Estimates, from a fitted model

# ML-estimated modulus of compression [GPa]; ML-estimated hardness [GPa]
Ag-Pt-Cu compound AgPtCu2 163, 2.82
Y-Gd compound Y0.25Gd0.75 38.0, 0.69
Ta0.9Zr0.1 180, 2.12
Li1.2Na1.8As (lithium sodium arsenide) 27.8, 2.04
Y-Ni-Ga compound YNiGa 92, 5.4
NaCoH4SeO6F 43.3, 1.75
P5O6 [P63/mcm, #193] 15.2, 4.24
SrMn(PO4)2 76, 6.9
B2CS 220, 28.1
GeFe2 155, 4.77
CaO6 (calcium oxide) 24.5, 1.86
PrHO2 91, 5.01
Nb5Ir3Pt 281, 9.1
Fe6WO12 (iron tungsten oxide) 199, 7.7
Y-Ga-Pt compound YGaPt 117, 5.2
Fe-Cu-Bi compound FeCuBi 72, 2.26